CaSrAu2N2 (space group No. 115) was studied in ML-DFT (r2SCAN), where its permittivity at 633 nm (ε1) equals 4.7.
Sr4Zn6Si6Ge3Ir15Rh2 (space group No. 160) was studied in ML-DFT (r2SCAN), where its permittivity at 633 nm (ε1) equals 1.8.
In2Se (space group C2/m) was studied in ML-r2SCAN+rVV10, where its permittivity at 633 nm (ε1) equals 6.0.
Within ML-DFT (r2SCAN), ordered Mo0.125W0.875 (space group No. 225) is found to have a permittivity at 633 nm (ε1) of 4.1.